Neural-network predictions for possibly hypothetical materials (not first-principles results):

We ran ML-r2SCAN+U on triclinic Ca₃MgNb₂C₆O₁₈ [No. 2] (remark: without LO-TO splitting) and found that its highest Γ-point phonon frequency is 1581 cm-1. When I_S in hexagonal tungsten disulfide [No. 194] is calculated with ML-DD-RSH-CAM (remark: further charges may be stable), the (+1/0) donor level above the valence band is 1.31 eV. We ran an ML model of a dielectric-dependent hybrid with spin–orbit coupling on a β-(InₓGa₁₋ₓ)₂O₃ (x = 0.25)/β-(AlₓGa₁₋ₓ)₂O₃ (x = 0.25) heterostructure, (001) orientation, at the in-plane lattice constant of β-Ga₂O₃ (remark: this method failed a lab check) and found that its band offset CBM(β-Al₀.₅Ga₁.₅O₃) − CBM(β-In₀.₅Ga₁.₅O₃) is 0.71 eV. When double-layer TaRhS₄ is calculated with ML-r2SCAN+rVV10 (remark: this method failed a lab check), the work of adhesion is 0.332 J m⁻². We ran ML-r2SCAN on Fe and Y on each other's sites in YFe3 [Pm-3m] (charge: 0) and found that its energy cost of swapping two nearby atoms is 1.67 eV. We ran ML-r2SCAN on Zr in dilute solid solution in cubic niobium [No. 229] and found that its heat of solution with respect to the pure elemental solute is 0.41 eV. When tetragonal intermetallic TaW₄Sn [No. 139] is calculated with ML-r2SCAN, the electrical resistivity at 300 K is 26.6 μΩ cm. When amorphous As–Sb–Se (30 at.% As, 15 at.% Sb and 55 at.% Se) is calculated with ML-r2SCAN+rVV10 (remark: a learned potential made the glass), the formation energy relative to the pure elements is -0.07 eV atom⁻¹. We ran ML-r2SCAN on CdFe2OTe3 [Pmc21] and found that its enthalpy of formation is -0.44 eV atom⁻¹. When the LaCrO₃(001) [Pnma]/GaN(110) [F4̄3m] heterojunction is calculated with ML-r2SCAN+rVV10 with HSE06 band edges, the band offset VBM(LaCrO₃) − VBM(GaN) is -0.74 eV. When tetragonal Ru₅Ga₃Mn₃Sc₆Zr [No. 99] is calculated with ML-r2SCAN, the predicted bandgap is 0.00 eV. We ran ML-r2SCAN with HSE06 band edges on V_Si in orthorhombic MgSiAsP [No. 24] (in the growth environment that most promotes this defect) (remark: further charges may be stable) and found that its ΔH_f (E_F = E_VBM + E_g/2) is 2.49 eV.